Machine-learning estimates, not calculations

With ML-predicted r²SCAN+rVV10, we obtain for a SiO2 (100) (P41212)/RbBr (110) junction an interface separation energy of 1.57 J m-2.

Calculations on I4/mmm TiGa3(001) on I41/a CaWO4(101) with ML-predicted r²SCAN+rVV10 (remark: this method failed a lab check: work of separation) yield an interface separation energy of 0.78 J m-2.

Calculations on Im-3m Cs(100) on Cmcm BaZnOS(010) with ML-predicted r²SCAN+rVV10 (remark: this method failed a lab check: work of separation) yield an interface separation energy of 0.32 J m-2.

Calculations on P4/nmm BaZrN2(001) on Fm-3m NaF(100) with ML-predicted r²SCAN+rVV10 yield an interface separation energy of 0.37 J m-2.

Calculations on a Ti3AlN (111)/TaS2 (0001) junction with ML-predicted r²SCAN+rVV10 yield an interface separation energy of 2.72 J m-2.

Calculations on a TmIn3 (100)/Co2MnAl (100) junction with ML-predicted r²SCAN+rVV10 yield an interface separation energy of 3.12 J m-2.

Calculations on a Nb5Si3 (110)/Cs2PbCl6 (110) junction with ML-predicted r²SCAN+rVV10 (remark: this method failed a lab check: work of separation) yield an interface separation energy of 2.58 J m-2.

With ML-predicted r²SCAN+rVV10, we obtain for a V2GaC (0001)/PtSi (011) junction an interface separation energy of 3.87 J m-2.

With ML-predicted r²SCAN+rVV10, we obtain for Ag(111) on Ga2O3(0001) (corundum structure) (remark: this method failed a lab check: a work of adhesion's change between two substrates) a work of interfacial separation per unit area of 1 J m-2.

Calculations on a Tm2O2S (0001)/LaGaO3 (110) junction with ML-predicted r²SCAN+rVV10 yield an interface separation energy of 1.05 J m-2.

Calculations on a cubic CdS (110)/K2PtCl4 (001) junction with ML-predicted r²SCAN+rVV10 yield an interface separation energy of 0.18 J m-2.

With ML-predicted r²SCAN+rVV10, we obtain for a TiC (100)/CuGaO2 (01-12) junction (remark: this method failed a lab check: work of separation) an interface separation energy of 1.8 J m-2.

With ML-predicted r²SCAN+rVV10, we obtain for a TiGe2 (111)/NiAs (10-10) junction an interface separation energy of 1.79 J m-2.

With ML-predicted r²SCAN+rVV10, we obtain for a Ti5Se4 (110)/BeO (10-10) junction (remark: this method failed a lab check: work of separation) an interface separation energy of 0.57 J m-2.

With ML-predicted r²SCAN+rVV10, we obtain for a Zr3O (10-11)/ZnGa2Se4 (100) junction (remark: this method failed a lab check: work of separation) an interface separation energy of 2.22 J m-2.

With ML-predicted r²SCAN+rVV10, we obtain for Cd (0001) in contact with N-terminated Ti3AlN (001) (antiperovskite structure) (remark: this method has passed no lab check, and failed one on pairs that react) a work of interfacial separation per unit area of 1.47 J m-2.

With ML-predicted r²SCAN+rVV10, we obtain for a Zn (0001)/Fe3Al2Si3 (001) junction (remark: this method failed a lab check: work of separation) an interface separation energy of 2.53 J m-2.

Calculations on Pm-3m LaPb3(100) on P63/mmc Ti(0001) with ML-predicted r²SCAN+rVV10 yield an interface separation energy of 2.6 J m-2.

Calculations on a WB (001)/SrMg (100) junction with ML-predicted r²SCAN+rVV10 yield an interface separation energy of 2.1 J m-2.

With ML-predicted r²SCAN+rVV10, we obtain for a TaSe3 (10-2)/Rb2SnCl6 (110) junction (remark: this method failed a lab check: work of separation) an interface separation energy of 0.25 J m-2.

Calculations on a Nb2GaC (0001)/MgAu (100) junction with ML-predicted r²SCAN+rVV10 yield an interface separation energy of 3.29 J m-2.

Calculations on a VB2 (10-11)/Si (111) junction with ML-predicted r²SCAN+rVV10 (remark: this method failed a lab check: work of separation) yield an interface separation energy of 2.36 J m-2.

With ML-predicted r²SCAN+rVV10, we obtain for a Bi2O2Te (103)/Zn2V2O7 (110) junction an interface separation energy of 0.75 J m-2.

With ML-predicted r²SCAN+rVV10, we obtain for a MoP (10-10)/Li3Sb (110) junction (remark: this method failed a lab check: work of separation) an interface separation energy of 1.45 J m-2.

Calculations on Mg (0001) in contact with KBr (110) (rock salt structure) with ML-predicted r²SCAN+rVV10 (remark: this method failed a lab check: a work of adhesion's change between two substrates) yield a work of interfacial separation per unit area of 0.26 J m-2.

Calculations on a LaOF (100)/Cu3TaTe4 (100) junction with ML-predicted r²SCAN+rVV10 yield an interface separation energy of 0.77 J m-2.

With ML-predicted r²SCAN+rVV10, we obtain for a hexagonal Co (10-10)/Si2N2O (110) junction (remark: this method failed a lab check: work of separation) an interface separation energy of 1.91 J m-2.

With ML-predicted r²SCAN+rVV10, we obtain for a Rb2TeCl6 (100)/KBiS2 (11-20) junction an interface separation energy of 0.35 J m-2.

With ML-predicted r²SCAN+rVV10, we obtain for a bcc W (110)/RuAs2 (010) junction (remark: this method failed a lab check: work of separation) an interface separation energy of 3.77 J m-2.

With ML-predicted r²SCAN+rVV10, we obtain for a Cd (10-10)/VB (111) junction an interface separation energy of 2.11 J m-2.

Calculations on Ni(111) on Al-ended Ta2AlC(0001) (211 MAX structure) with ML-predicted r²SCAN+rVV10 (remark: this method has passed no lab check, and failed one on pairs that react) yield a work of interfacial separation per unit area of 4.49 J m-2.

With ML-predicted r²SCAN+rVV10, we obtain for a Ti2GaC (0001)/WC (10-11) junction an interface separation energy of 5 J m-2.